ML-r2SCAN gives BaAg2SiSeS3 (P1) (at 300 K) a lattice contribution to thermal conductivity in the isotopically pure limit of 0.77 W/(m·K). ML-r²SCAN+rVV10 with HSE06 band edges predicts that P4/nmm HfSiS(001) on P63mc AlN(10-10) (remark: this method failed a lab check) has a Schottky barrier Φ_n of 3.45 eV. ML-PBEsol gives Mg2ZrO4 (P4122) an incompressibility of 139 GPa. ML-r2SCAN predicts that orthorhombic cadmium(II) selenide (Aem2) has an electron band mass of 0.111 m_0. ML-r2SCAN predicts that triclinic Sc17Bi3TcO35F (P1) has a modulus of rigidity (G) of 68 GPa. ML-r2SCAN predicts that hexagonal Li3Zn2Sn4 (P-6c2) has a free-carrier plasma frequency of 3.97 eV. ML-r2SCAN predicts that a-Co22Fe61Ti17 (remark: a learned potential made the glass) has a material density of 7.36 g/cm^3. ML-r2SCAN gives triclinic C10H16N10OS2 (P-1) (calculated at 300 K) a lattice contribution to thermal conductivity in the isotopically pure limit of 1.63 W/(m·K). ML-r2SCAN predicts that the Al_Mg + Mg_Al antisite pair in orthorhombic ordered Mg2Al0.875Ga0.125 (Amm2) (charge: 0) has a close anti-site pair energy of 0.05 eV. ML-r²SCAN+rVV10 gives melt-quenched amorphous Mg0.66Ta0.34O1.51 (remark: a learned potential made the glass) an E-modulus of 119 GPa. ML-r2SCAN predicts that neutral V(Ga) in trigonal LaYCu2Ga2 (P-3m1) (under gallium-rich conditions) has an E_form of 2.11 eV. ML-r²SCAN+rVV10 gives GaSb (110) (F-43m)/Sr3V2O8 (01-12) (R-3m) (remark: this method failed a lab check) a W_sep of 0.58 J m⁻². an ML model of the study of adsorption in HSE06 (starting from r²SCAN's structures) predicts that a (110) slab of cubic Fe2ReBr (Fm-3m) has a HSE06 ΔE_ads(N) of -0.28 eV. ML-r2SCAN predicts that a (101) slab of orthorhombic thallous tetrafluoroborate (Pnma) (from the bulk band edges) has an ionisation energy of 7.74 eV. ML-RPBE predicts that a (11-20) slab of rhombohedral ScMoO3 (R3c) has a RPBE adsorption energy of N of -0.20 eV. ML-HSE06 predicts that V(Ca) in orthorhombic CaLi2SiSe4 (I222) (remark: further charges may be stable) has an acceptor ionization energy (0/-) of 0.26 eV. ML-r²SCAN+rVV10 gives amorphous Zn52Al26Sb22 oxide (remark: a learned potential made the glass) an E-modulus of 107 GPa. ML-r²SCAN+rVV10 predicts that the (0001) surface of Ba2Ge2VSe (R3m) has an E_surf of 0.63 J m⁻². ML-r²SCAN+rVV10 gives the (023) surface of SnTi2N4 (Cmcm) an E_surf of 1.66 J m⁻². ML-r2SCAN gives a (10-13) slab of trigonal Co3Ni2Zn (P-3m1) an E_surf of 2.16 J m⁻². ML-r²SCAN+rVV10 gives CoS2 (100) (Pa-3)/GeTe (11-20) (R3m) (remark: this method failed a lab check) a W_sep of 0.53 J m⁻². ML-r2SCAN gives hexagonal Nb5VB12 (P6/mmm) an incompressibility of 291 GPa. ML-r²SCAN+rVV10 with HSE06 band edges gives Fm-3m YN(100) on R-3m KLaO2(0001) a ΔE_v (YN relative to KLaO2) of -0.44 eV. ML-r²SCAN+D4 predicts that ZrTiSi (P4/nmm) has a predicted band gap E_g of 0.00 eV. ML-r2SCAN predicts that tetragonal Hf2AlGaS2O5 (P42/nnm) (temperature: 300) has an isotropic average of the lattice thermal conductivity tensor at 300 K without isotopic disorder (phonon Boltzmann equation, r2SCAN meta-GGA) of 10.7 W/(m·K). ML-r2SCAN gives a neutral N vacancy in Sc4Ti2Mo3N9 (P-3) (N-rich) an E_form of 1.96 eV. ML-r2SCAN predicts that a (10-10) slab of hexagonal Sr3AuAl3Ge2 (P-62m) has an E_surf of 0.73 J m⁻². ML-r²SCAN+rVV10 predicts that monoclinic RbSr3Br7 (C2/m) has a predicted band gap E_g of 4.85 eV. ML-r2SCAN predicts that CrIn4Ge3Se6O7 (P1) has an electron band mass of 0.39 m_0. ML-r2SCAN predicts that a Sr/diamond (100) Schottky junction has an interface energy of 3.55 J m⁻². ML-r²SCAN+rVV10 with HSE06 band edges predicts that F-43m InAs(110) on Ia-3 Lu2O3(110) has a ΔE_v (InAs relative to Lu2O3) of 2.17 eV. ML-r²SCAN, quasi-harmonic to first order gives Zr5ScTi16Al2Co3 (R3m) an average linear CTE at 300 K (r2SCAN) of 7.9 ×10⁻⁶ K⁻¹.